Mo(In) alloy at 650 K / ML-DFT-r2SCAN / grain boundary segregation free energy -0.92 eV
Ti4PtInN2 [P-6m2] / ML-DFT-r2SCAN / plasma frequency 3.26 eV